ML-r2SCAN with HSE06's shift predicts that amorphous InGeSe (atomic ratio In:Ge:Se = 27:22:51) (remark: a learned potential made the glass; this method failed a lab check) has a predicted Tauc gap of 0.75 eV. ML-r2SCAN with HSE06's shift predicts that amorphous Si–Sc–Ba–O–N (27 at.% Si, 5.6 at.% Sc, 4.9 at.% Ba, 52.4 at.% O and 10 at.% N) (remark: a learned potential made the glass; this method failed a lab check) has a predicted Tauc gap of 5.29 eV. ML-r2SCAN with HSE06's shift predicts that amorphous SbSeS (atomic ratio Sb:Se:S = 20:35:45) (remark: a learned potential made the glass; this method failed a lab check) has a predicted Tauc gap of 1.46 eV. ML-r2SCAN with HSE06's shift gives amorphous Sr–Al–O–N (29.4 at.% Sr, 21.3 at.% Al, 25.1 at.% O and 24.2 at.% N) (remark: a learned potential made the glass; this method failed a lab check) a predicted Tauc gap of 2.85 eV. ML-r2SCAN with HSE06's shift gives amorphous Mo61Al39 oxynitride with 50% N (remark: a learned potential made the glass; this method failed a lab check) a predicted Tauc gap of 3.04 eV. ML-r2SCAN with HSE06's shift predicts that amorphous Al–O–N (45.3 at.% Al, 28.5 at.% O and 26.3 at.% N) (remark: a learned potential made the glass; this method failed a lab check) has a predicted Tauc gap of 4.15 eV. ML-r2SCAN with HSE06's shift gives amorphous Hf39Mg34Y27 oxynitride with 50% N (remark: a learned potential made the glass; this method failed a lab check) a predicted Tauc gap of 3.32 eV. ML-r2SCAN with HSE06's shift gives amorphous Si52Zr48 oxynitride with 28% N (remark: a learned potential made the glass; this method failed a lab check) a predicted Tauc gap of 3.93 eV.